Values estimated by a neural network for known or invented materials (not calculations)

Formula  Space group  Functional  Elastic constant C$_{13}$ [GPa]
orthorhombic Co$_2$Y$_2$SiC  #71  ML-r2SCAN  77
FeW4Cr3  Cmce  ML-r2SCAN  182
orthorhombic CrNiCsF$_6$  #74  ML-r2SCAN+U  40
SiRh4Zn2Ge  P4/mmm  ML-r2SCAN  179
hexagonal Nb$_{12}$N$_{13}$  #176  ML-r2SCAN  178
orthorhombic Ni$_3$Fe$_4$V$_3$P$_5$  #62  ML-r2SCAN  116
tetragonal Nb$_2$S$_5$  #82  ML-r2SCAN+U  15
Ti2NbB2  P4/mbm  ML-r2SCAN  123